These calculated values have been blurred a little, so none is exact

approximate DFT-HSE06 run on diamond cubic elemental silicon (space group Fd-3m, #227), substitutional aluminum atom complexed with a substitutional antimony atom finished: binding energy Eb (neutral defects, positive means attraction) = 2.18 eV
approximate DFT-HSE06 run on zinc-blende gallium monoarsenide, substitutional boron on the gallium site complexed with substitutional silicon on the gallium site finished: binding energy Eb (Fermi energy at the valence band edge, positive means attraction) = 0.06 eV
approximate DFT-HSE06 run on beta-trisilicon tetranitride (space group P6_3/m, #176), substitutional oxygen on the nitrogen site complexed with substitutional oxygen on the nitrogen site (remark: some electrons of O_N–O_N(-3) may be the host's own; the host may rearrange around O_N(-1)) finished: binding energy Eb (O(N)^- + O(N)^- + e⁻ -> (O(N)-O(N))^3-, positive means attraction) = 0.67 eV
approximate DFT-HSE06 run on zirconium(IV) oxide (space group P2_1/c, #14), K(i) diffusion, monoclinic, charge state +1 finished: barrier to migration in the [0 1 0] direction = 2.01 eV
approximate DFT-HSE06 run on HfO2 (space group Pca21), Si on Hf's site next to Ti on Hf's site finished: binding energy Eb (Si(Hf)^0 + Ti(Hf)^- -> (Si(Hf)-Ti(Hf))^-, positive means attraction) = 0.17 eV
approximate DFT-HSE06 run on HfSiO4 (space group I41/amd), N on O's site next to Ti on Hf's site finished: binding energy Eb (neutral defects, positive means attraction) = 0.35 eV
approximate DFT-HSE06 run on rutile SnO2 (space group P42/mnm), In on Sn's site next to In on Sn's site finished: (0/+) donor level above the valence band = 0.53 eV
approximate DFT-HSE06 run on HfZrO4 (space group Pc), Ga on Hf's site next to N on O's site, an ordered alloy (remark: Ga_Hf–N_O(+4) has rearranged away from the named sites) finished: (3+/4+) transition level above the valence band = 0.94 eV
approximate DFT-HSE06 run on wurtzite aluminium nitride, substitutional germanium on the aluminum site complexed with substitutional germanium on the aluminum site (remark: the host may rearrange around Ge_Al–Ge_Al(-2)) finished: binding energy Eb (Fermi energy at the conduction band edge, positive means attraction) = 0.62 eV
approximate DFT-HSE06 run on carbon (space group Fd-3m, #227), Ni(i) diffusion, diamond-cubic, charge state 0 finished: 3D migration barrier = 0.07 eV
approximate DFT-HSE06 run on LiTaO3 (space group R3c), C migration by the interstitial mechanism, rhombohedral, charge -2 (remark: The lowest form's or the saddle's largest moves, in the smaller cell and then in HSE06, add up to over 0.8 Å, so HSE06's value is less sure) finished: 3D migration barrier = 0.58 eV
approximate DFT-r2SCAN run on titanium(III) nitride (space group Fm-3m, #225), He(i) diffusion, rock-salt finished: 3D migration barrier = 1.16 eV
approximate DFT-HSE06 run on InGaZnO4 (space group P2/m), F on O's site next to interstitial F, an ordered alloy finished: (+/2+) double donor level above the valence band = 0.25 eV
approximate DFT-HSE06 run on c-diindium trioxide, substitutional aluminum on the indium site complexed with substitutional zinc on the indium site finished: acceptor ionization energy (-/0) = 1.04 eV
approximate DFT-HSE06 run on c-boron nitride, boron vacancy defect complexed with a nitrogen vacancy defect (remark: v_N can rearrange into a lower defect) finished: binding energy Eb (Vac(B)^0 + Vac(N)^+ -> (Vac(B)-Vac(N))^+, positive means attraction) = 3.01 eV
approximate DFT-HSE06 run on zinc-blende AlAs (space group F-43m), Si on Al's site next to interstitial H finished: binding energy Eb (Si(Al)^+ + H(i)^- -> (Si(Al)-H(i))^0, positive means attraction) = 0.67 eV
approximate DFT-r2SCAN run on elemental ruthenium (space group P6_3/mmc, #194), diffusion of the Ta(Ru)-Vac(Ru) complex, hcp finished: 3D migration barrier = 2.45 eV
approximate DFT-HSE06 run on 4H-carborundum, substitutional magnesium on the silicon site complexed with substitutional phosphorus on the silicon site finished: binding energy Eb (Fermi energy at the valence band edge, positive means attraction) = -0.24 eV
approximate DFT-r2SCAN run on InP (space group F-43m), Cu migration by the interstitial mechanism, zinc-blende, charge +1 finished: 3D migration barrier = 0.77 eV
approximate DFT-r2SCAN run on aluminium (space group Fm-3m, #225), diffusion of the Cr(Al)-Vac(Al) complex, fcc (remark: The lowest form has the vacancy as far from the guest as the definition allows, so they may repel, and be kept together only by the definition) finished: 3D migration barrier = 1.04 eV
approximate DFT-HSE06 run on wurtzite gallium mononitride (space group P6_3mc, #186), substitutional aluminum on the gallium site complexed with substitutional zinc on the gallium site finished: acceptor ionization energy (-/0) = 0.07 eV
approximate DFT-r2SCAN run on yttrium sesquioxide (space group Ia-3, #206), Ta(i) diffusion, bixbyite, charge state +2, unpaired electrons: 3 (remark: If the spin changes on the way, to 1 unpaired electrons, the barrier in r2SCAN could be as low as 2.12 eV; If the spin changes on the way, to 1 unpaired electrons, the barrier in HSE06 could be as low as 2.26 eV) finished: 3D migration barrier = 2.49 eV
approximate DFT-r2SCAN run on lanthanum sesquioxide (space group P-3m1, #164), diffusion of the Sn(La)-Vac(La) complex, hexagonal, charge state -2 finished: migration energy for two-dimensional diffusion in the (0 0 1) plane = 0.84 eV
approximate DFT-r2SCAN run on nickel monosilicide (space group Pnma, #62), diffusion of the Mg(Ni)-Vac(Ni) complex, orthorhombic (remark: 2 of the search's elastic bands or relaxations gave no result, which could hide a lower path) finished: barrier to migration in the [0 1 0] direction = 2.77 eV
approximate DFT-HSE06 run on tetragonal tin(II) oxide, substitutional potassium on the tin site complexed with an oxygen vacancy defect finished: binding energy Eb (Fermi energy at the valence band edge, positive means attraction) = 0.75 eV
approximate DFT-HSE06 run on zinc-blende ZnSe (space group F-43m, #216), substitutional lithium on the zinc site complexed with substitutional lithium on the zinc site finished: binding energy Eb (neutral defects, positive means attraction) = 0.54 eV
approximate DFT-HSE06 run on zinc-blende gallium(III) antimonide (space group F-43m, #216), antisite gallium on the antimony sublattice complexed with an antimony vacancy defect (remark: Ga_Sb–v_Sb can rearrange into a lower defect; v_Sb can rearrange into a lower defect) finished: binding energy Eb (Ga(Sb)^2- + Vac(Sb)^+ -> (Ga(Sb)-Vac(Sb))^-, positive means attraction) = 0.45 eV
approximate DFT-HSE06 run on rhombohedral lanthanum aluminium oxide, substitutional silicon on the aluminum site complexed with a lanthanum vacancy defect finished: binding energy Eb (Si(Al)^+ + Vac(La)^2- -> (Si(Al)-Vac(La))^-, positive means attraction) = 0.39 eV
approximate DFT-HSE06 run on Si2N2O (space group Cmc21), C on N's site next to a vacancy of N (remark: C_N–v_N can rearrange into a lower defect; v_N can rearrange into a lower defect) finished: binding energy Eb (C(N)^- + Vac(N)^- -> (C(N)-Vac(N))^2-, positive means attraction) = -0.13 eV
approximate DFT-HSE06 run on GeO2 (space group P42/mnm), Hf migration by the interstitial mechanism, rutile, charge +4 (remark: In r2SCAN a form with the displaced host atom further from the guest, or the host further rearranged, lies up to 0.7 eV below the lowest compact form) finished: barrier to migration in the [0 0 1] direction = 2.17 eV
approximate DFT-HSE06 run on α-quartz silicon(IV) oxide (space group P3_221, #154), substitutional fluorine on the oxygen site complexed with substitutional nitrogen on the oxygen site (remark: F_O–N_O(0) has rearranged away from the named sites; the host may rearrange around F_O(0)) finished: binding energy Eb (neutral defects, positive means attraction) = 5.55 eV
approximate DFT-HSE06 run on β-Ga2O3 (space group C2/m), In on Ga's site next to Li on Ga's site (remark: the host may rearrange around In_Ga–Li_Ga(+1)) finished: binding energy Eb (In(Ga)^0 + Li(Ga)^+ -> (In(Ga)-Li(Ga))^+, positive means attraction) = -0.35 eV